Machine-learning estimates, not calculations

| formula | functional | work of separation W_sep [J/m²] |
|---|---|---|
| I4/mcm Cr5B3(112) on P6_3/mmc Ti2GaN(0001) | ML-r²SCAN+rVV10 | 5.4 |